Predictions of a model fitted to DFT for possibly hypothetical materials (not simulated directly)

Q: What does ML-r²SCAN give for PtRh2Sc4Sn (#166)?
A: The shear modulus is 36.2 GPa.